Surrogate-model predictions

compound & method & remark & work of separation [J/m2] \\
\hline
PtGe$_{2}$(010) on top of TaRu(101) & surrogate r²SCAN+rVV10 & - & 3.23 \\
TiIr$_{3}$(110) on top of CoSn$_{2}$(100) & surrogate r²SCAN+rVV10 & - & 3.34 \\
Fm-3m LiF(100) on I-42m Cu2HgGeS4(001) & surrogate r²SCAN+rVV10 & - & 0.28 \\
CuTe(001) on top of Ca$_{3}$VN$_{3}$(001) & surrogate r²SCAN+rVV10 & this method failed a lab check: work of separation & 1.01 \\
TiSe$_{2}$(0001) on top of IrSi(101) & surrogate r²SCAN+rVV10 & - & 0.78 \\
Hf(0001) on top of NiSi$_{2}$(110) & surrogate r²SCAN+rVV10 & this method has passed no lab check, and failed one on pairs that react & 4.04 \\
P42/mnm MoO2(100) on C2/c Al2Ge2O7(11-1) & surrogate r²SCAN+rVV10 & this method failed a lab check: work of separation & 0.6 \\
TiW(100) [bcc (100)] on top of CaSc$_{2}$O$_{4}$(001) & surrogate r²SCAN+rVV10 & this method failed a lab check: work of separation & 2.33 \\
Fm-3m Au(110) on R3m BaTiO3(11-20) & surrogate r²SCAN+rVV10 & this method failed a lab check: work of separation & 0.9 \\
AuSn$_{4}$(010) on top of CaO(100) & surrogate r²SCAN+rVV10 & this method failed a lab check: work of separation & 0.66 \\
LaZn(110) on top of YPt$_{2}$(110) & surrogate r²SCAN+rVV10 & - & 3 \\
I4/mmm In(110) on Pm-3m Ti3AlN(110) & surrogate r²SCAN+rVV10 & - & 2.99 \\
CaIr$_{2}$P$_{2}$(10$\bar{1}$0) on top of HgCdO$_{2}$(11$\bar{1}$) & surrogate r²SCAN+rVV10 & - & 1.5 \\
Ag$_{2}$BaS$_{2}$(0001) on top of Pd$_{3}$P$_{2}$S$_{8}$(0001) & surrogate r²SCAN+rVV10 & - & 0.16 \\
AlN(0001)A on top of SnS$_{2}$(0001) & surrogate r²SCAN+rVV10 & - & 1.2 \\
TaN(10$\bar{1}$1) (P$\bar{6}$2m) on top of ScNi$_{2}$(100) & surrogate r²SCAN+rVV10 & - & 3.3 \\
Sc$_{5}$Ge$_{3}$(0001) on top of NiB(111) & surrogate r²SCAN+rVV10 & - & 2.65 \\
PrPt$_{2}$(110) on top of ZnAl$_{2}$O$_{4}$(110) & surrogate r²SCAN+rVV10 & this method failed a lab check: work of separation & 2.22 \\
Cmcm HfGe2(010) on P4/mmm MnAl(201) & surrogate r²SCAN+rVV10 & - & 2.84 \\
LaH$_{2}$(111) on top of Nb$_{5}$Se$_{4}$(100) & surrogate r²SCAN+rVV10 & - & 1.14 \\
Pnma PtGe(101) on F-43m GaSb(111)A & surrogate r²SCAN+rVV10 & this method failed a lab check: work of separation & 1.4 \\
Ir$_{2}$Si(010) on top of Y$_{2}$O$_{3}$(110) & surrogate r²SCAN+rVV10 & this method failed a lab check: work of separation & 1.34 \\
P63/mmc Tm(0001) on I41/amd YVO4(100) & surrogate r²SCAN+rVV10 & this method failed a lab check: work of separation & 2.57 \\
Co$_{2}$FeAl(111) on top of TiSe(10$\bar{1}$0) & surrogate r²SCAN+rVV10 & - & 3 \\
CoSi$_{2}$(110) on top of CoSn$_{2}$(100) & surrogate r²SCAN+rVV10 & - & 1.75 \\
BaBr$_{2}$(100) on top of Zr$_{3}$GeO$_{8}$(001) & surrogate r²SCAN+rVV10 & - & 0.52 \\
Ca(111) on top of K-terminated KMgF$_{3}$(001) & surrogate r²SCAN+rVV10 & this method failed a lab check: a work of adhesion's change between two substrates & 0.25 \\
cubic La(100) on top of Ir$_{3}$Ge$_{7}$(100) & surrogate r²SCAN+rVV10 & - & 3.04 \\
R3m NiS(11-20) on Fm-3m InTe(110) & surrogate r²SCAN+rVV10 & - & 0.8 \\
Pca21 Bi2MoO6(100) on I41/a BaWO4(001) & surrogate r²SCAN+rVV10 & - & 0.72 \\
Pd$_{2}$Si(11$\bar{2}$1) on top of Ta$_{2}$C(01$\bar{1}$1) & surrogate r²SCAN+rVV10 & - & 3.46 \\
Co(0001) on top of Ta$_{2}$B(101) & surrogate r²SCAN+rVV10 & this method has passed no lab check, and failed one on pairs that react & 4.47 \\